A fitted model's guesses for possibly hypothetical materials.

Task: estimate the ML-hybrid DFT (HSE06) result for Sn$_{2}$GeO$_{6}$ [No. 136].
Answer: static dielectric constant ε$_{0}$ 12.1

Task: estimate the ML-r2SCAN and HSE06 result for radium thulium palladium oxide (RaTm$_{2}$PdO$_{5}$) [No. 127].
Answer: static dielectric constant ε$_{0}$ 21.9

Task: estimate the ML-r2SCAN and r2SCAN+rVV10 result for Bi3InS6 [R3m].
Answer: static dielectric constant ε$_{0}$ 46.8

Task: estimate the ML-r2SCAN and r2SCAN+rVV10 result for potassium bromide (KBr) [No. 225].
Answer: static dielectric constant ε$_{0}$ 4.58

Q: What does ML-r2SCAN+U and HSE06 give for tantalum vanadium zinc oxide (Ta$_{2}$V$_{3}$Zn$_{3}$O$_{11}$) [No. 174]?
A: The static dielectric constant ε$_{0}$ is 15.7.

Task: estimate the ML-DFT (r2SCAN) result for lithium titanium phosphide (Li$_{5}$TiP$_{3}$) [No. 15].
Answer: static dielectric constant ε$_{0}$ 16.9

Q: What does ML-r2SCAN+U, with HSE06's ε∞ give for FePO$_{4}$ [No. 65]?
A: The static dielectric constant ε$_{0}$ is 20.1.

Task: estimate the ML-r2SCAN and r2SCAN+rVV10 result for monoclinic UPb2Ag2S6 [C2/m].
Answer: static dielectric constant ε$_{0}$ 28.5

Task: estimate the ML-DFT (r2SCAN) result for KH$_{2}$AsO$_{3}$Se [No. 8].
Answer: static dielectric constant ε$_{0}$ 6.33

Q: What does ML-DFT (r2SCAN) give for RbBaNbO4 [P212121]?
A: The static dielectric constant ε$_{0}$ is 11.3.

Q: What does ML-r2SCAN+rVV10 and HSE06 give for HgCdTeSe [No. 25]?
A: The static dielectric constant ε$_{0}$ is 14.6.

Task: estimate the ML-r2SCAN+U and HSE06 result for Ge$_{2}$Sc$_{2}$O$_{7}$ [No. 15].
Answer: static dielectric constant ε$_{0}$ 10.4

Task: estimate the ML-PBEsol+U result for Y2AlMoO8 [C2/c].
Answer: static dielectric constant ε$_{0}$ 21.2

Task: estimate the ML-DFT (r2SCAN) result for K$_{2}$TiSi$_{6}$S$_{15}$ [No. 2].
Answer: static dielectric constant ε$_{0}$ 10.0

Task: estimate the ML-r2SCANh result for zinc tantalum oxide (Zn$_{4}$Ta$_{2}$O$_{9}$) [No. 165].
Answer: static dielectric constant ε$_{0}$ 19.4

Q: What does ML-r2SCAN+U and HSE06 give for NaCaCe2(CO3)4F [P63/mmc]?
A: The static dielectric constant ε$_{0}$ is 11.7.

Task: estimate the ML-r2SCAN and r2SCAN+rVV10 result for sodium sulfide (Na$_{2}$S$_{3}$) [No. 44].
Answer: static dielectric constant ε$_{0}$ 7.5

Task: estimate the ML-r2SCAN+U and HSE06 result for Mn$_{3}$Zn$_{3}$Fe$_{4}$Mo$_{8}$O$_{24}$ [No. 2].
Answer: static dielectric constant ε$_{0}$ 13.5

Q: What does ML-r2SCAN+U and HSE06 give for Ca$_{4}$Ge$_{3}$CrSiBO$_{14}$ [No. 1]?
A: The static dielectric constant ε$_{0}$ is 10.0.

Task: estimate the ML-r2SCANh result for tantalum oxide (Ta$_{2}$O$_{5}$) [No. 15].
Answer: static dielectric constant ε$_{0}$ 30.4

Task: estimate the ML-r2SCAN and r2SCAN+rVV10 result for silver bismuth sulfide (AgBiS$_{2}$) [No. 194].
Answer: static dielectric constant ε$_{0}$ 72

Task: estimate the ML-r2SCANh result for MgZn$_{4}$InGaO$_{8}$ [No. 160].
Answer: static dielectric constant ε$_{0}$ 8.8

Task: estimate the ML-r2SCAN and HSE06 result for strontium cadmium hafnium oxide (SrCdHf$_{2}$O$_{6}$) [No. 63].
Answer: static dielectric constant ε$_{0}$ 37.2

Task: estimate the ML-r2SCAN and r2SCAN+rVV10 result for cesium sodium thorium selenide (Cs$_{2}$Na$_{2}$ThSe$_{4}$) [No. 12].
Answer: static dielectric constant ε$_{0}$ 9.6